| Formula | Space group | System | Theory | Heat of solution ΔH_sol from the pure element [eV] |
|---|---|---|---|---|
| antimony | R-3m | dilute P impurity | ML-r2SCAN+rVV10 | 0.44 |
| carbon | P63/mmc | dilute substitutional N dopant | ML-r2SCAN+rVV10 | 1.02 |